Surrogate-model predictions

At the ML-predicted HSE level, the Na interstitial neighboring substitutional P on the Ge site in α-quartz germania (space group P3121) shows an E_bind for EF at midgap (> 0 is attractive) of -0.71 eV. At the ML-predicted HSE level, Ge on Si's site next to Se on O's site in α-quartz SiO2 (space group P3221) (remark: shallow levels aren't counted) shows a (2+/+) level relative to the valence band maximum of 0.52 eV.